Predictions of a model fitted to DFT for materials that may not exist

Cs3Tl(SeO3)2 (space group P-3m1) by ML-r2SCAN -> E_f -1.41 eV atom⁻¹
Re₂Ca₂RaGeF₁₈ (space group P4̄) by ML-r2SCAN -> effective mass of holes 48 mₑ
CaBTaO₅ (space group C2/c), B monovacancy (VB), under the most favorable growth conditions for the defect by ML-r2SCAN with HSE06 band edges (remark: further charges may be stable) -> E_form (EF at midgap) 2.71 eV
Rb3NbF8 (space group P63mc) by ML-r2SCAN -> E_f -3.27 eV atom⁻¹
mercury beryllium oxide HgBeO₂ (space group P1) by ML-HSE06 -> estimated VBM–CBM gap 2.68 eV
Hf (101̄0)/BaAg₅ (0001) stack by ML-r2SCAN+rVV10 (remark: this method failed a lab check) -> work of separation (WoS) 2.74 J m⁻²
L12 Pt₃Al (100) by ML-r2SCAN -> specific surface energy 2.12 J m⁻²
LiZnP (110)/trigonal GeO₂ (101̄1) heterojunction by ML-r2SCAN+rVV10 with HSE06 band edges -> valence band discontinuity ΔEv (positive if higher in LiZnP) 4.18 eV
interface between Au (001) and WO₂ (100) by ML-r2SCAN+rVV10 (remark: this method failed a lab check) -> interfacial cleavage energy 1.32 J m⁻²
amorphous Al35B23W22Si20 oxynitride with 45% N by ML-r2SCAN+rVV10 (remark: a learned potential made the glass) -> density 4.42 g/cm^3
Ni-Sn compound Ni₃Sn₂ (space group Pnma) by ML-r2SCAN -> Drude plasma frequency 3.72 eV
magnesium scandium oxide Mg₂Sc₂O₅ (space group Pbam), neutral O monovacancy (VO), O-rich limit by ML-r2SCAN -> energy of formation 6.78 eV
amorphous SiO2/HfO2 with an oxide layer of 75% Zr and 25% Al by ML-r2SCAN (remark: a learned potential made the glass; this method failed a lab check; the HfO2 is largely crystalline) -> shift in threshold voltage -0.028 V
barium lutetium copper sulfide BaLuCuS₃ (space group Cmcm), (111) facet, from the bulk band edges by ML-r2SCAN+rVV10 -> VBM depth below vacuum 4.42 eV
LaPO4 (space group I41/amd), P on La's site by ML-r2SCAN with HSE06 band edges (remark: further charges may be stable) -> charge-state transition level (+/0) referenced to the VBM 1.77 eV
interface between Ni (001) and CaCO₃ (101̄4) by ML-r2SCAN+rVV10 with HSE06 band edges -> n-type Schottky barrier 3.57 eV
PtSi3P2 (space group P1), Ge on P's site by ML-HSE06 (remark: further charges may be stable) -> charge-state transition level (0/-) referenced to the VBM 0.00 eV
Ba2CeReO6 (space group C2/m) by ML-r2SCAN+U+rVV10 -> compression modulus 151 GPa
a-B₀.₅₂Si₀.₄₃Al₀.₀₅O₁.₁₈₄N₀.₃₅₄ by ML-r2SCAN (remark: a learned potential made the glass) -> static relative permittivity 4.28
amorphous 66.7HfO₂–26.7Lu₂O₃–6.7Al₂O₃ (mol%) by ML-r2SCAN with HSE06's shift (remark: a learned potential made the glass; this method failed a lab check) -> estimated Tauc band gap 5.51 eV
Co-Ni compound Co₅Ni₃ (space group Aem2) by ML-r2SCAN (remark: without LO-TO splitting) -> maximum zone-center phonon frequency (no LO-TO splitting) 300 1/cm
YZn (100)/Si₃Ge (112) [diamond structure (110)] stack by ML-r2SCAN+rVV10 (remark: this method failed a lab check) -> work of separation (WoS) 3.02 J m⁻²
Tl-Sn compound TlSn₂ (space group P6/mmm), (101̄1) facet by ML-r2SCAN+rVV10 -> specific surface energy 0.47 J m⁻²
Ca-Pd-Li compound CaPdLi₂ (space group R3̄m) by ML-r2SCAN -> E_f -0.34 eV atom⁻¹